# Predictions of a model fitted to DFT for known or invented materials

[ML-r2SCAN with spin–orbit coupling] Na₃ScU₂As₆ (space group #12): spin-splitting parameter α of the valence band = 0.000 eV Å
[ML-r2SCAN with spin–orbit coupling] Ba₂DyGaO₆ (space group #14): spin-splitting parameter α of the valence band = 0.000 eV Å
[ML-r2SCAN with spin–orbit coupling] Bi₆MgO₄(VO₄)₄ (space group #2): spin-splitting parameter α of the valence band = 0.000 eV Å
[ML-r2SCAN with spin–orbit coupling] FO₂ (space group #61): spin-splitting parameter α of the valence band = 0.000 eV Å